Every entry in this file is a machine-learned estimate of what the listed functional would return, not a calculated or measured result. Some random noise has been added.

What does ML-estimated HSE06 give for the binding energy (neutral pair relative to its separate neutral parts, positive if bound) of SiGe, ordered as zinc blende (the real alloy is random) with an interstitial Zr atom sitting right next to substitutional Be on the Si site? 2.3 eV.
At the ML-estimated HSE06 level, the pair dissociation energy (energy needed to split the neutral pair into isolated neutral defects) for the Y_Ge substitutional defect and one Ta atom in an interstitial position in adjacent positions in the SiGe, ordered as zinc blende (the real alloy is random) lattice is 2.1 eV.
According to ML-estimated HSE06, the interstitial binding energy (relative to the existing neutral cluster and a distant neutral interstitial, positive if bound) for one Sc atom in an interstitial position added to the dopant-decorated vacancy SbV in Si (Fd-3m) equals about 3.2 eV.
Applied to the Mn interstitial and the Ru_i defect on neighbouring sites in silicon (remark: all defects neutral), ML-estimated HSE06 gives the pair binding energy as 1.48 eV.
Turning to substitutional Br on the Ge site in the first coordination shell of Mn substituting for Si in SiGe (F-43m), the ML-estimated HSE06 complex binding energy (sum of the two neutral formation energies minus that of the neutral pair) amounts to 2.2 eV.
What does ML-estimated HSE06 give for the binding energy of interstitial Pd and the Hf_Ge substitutional defect side by side in SiGe (F-43m) (remark: all defects neutral)? about 1.92 eV.
Going by ML-estimated HSE06, the pair binding energy for the Zn_i defect adjacent to Mn on the Si sublattice in Si (Fd-3m) (remark: all defects neutral) should be 2.2 eV.
System: the complex formed when one C atom in an interstitial position joins the vacancy-centred C2V cluster in germanium; functional: ML-estimated HSE06; interstitial trapping energy (energy before capture minus energy after, neutral charge states throughout): about 5.50 eV.
For Al at an interstitial site bound to a complex of one vacancy and two Se on adjoining lattice sites in silicon, the ML-estimated HSE06 interstitial trapping energy (energy before capture minus energy after, neutral charge states throughout) is 3.5 eV.
In the ML-estimated HSE06 description of Sb occupying one Ge site with Au at an interstitial site as its nearest neighbour in germanium, the pair binding energy (neutral charge states, negative if unbound) is 0.6 eV.
Note on vanadium at an interstitial site with one N atom in an interstitial position as its nearest neighbour in SiGe, ordered as zinc blende (the real alloy is random): association energy (energy released on pairing, with all species neutral) with ML-estimated HSE06 is 2.2 eV.
Property: trapping energy (energy released when the neutral cluster binds one more neutral interstitial); system: Mo at an interstitial site attached to a vacancy whose nearest neighbours include three S in germanium; ML-estimated HSE06 value: 2.21 eV.
At the ML-estimated HSE06 level, the binding energy (cost of moving the two defects far apart, all species neutral) for a complex of interstitial Hf and F substituting for Ge at nearest-neighbour separation in germanium is about 2.75 eV.
